These calculated values have been blurred a little, so none is exact

1. α-Al2O3 [R-3c], Si on Al's site next to a vacancy of O: approximate HSE06 (remark: Si_Al–v_O(-3) can rearrange into a lower defect; Si_Al–v_O can rearrange into a lower defect) (−2/−3) CTL above the VBM 7.32 eV
2. β-gallium oxide, vacancy-mediated Zr diffusion on the Ga sublattice, q = -2: approximate r2SCAN (remark: r2SCAN's barrier changed by -0.36 eV from the smaller supercell to the larger, so it may not be converged in the cell's size) [0 1 0] migration barrier 2 eV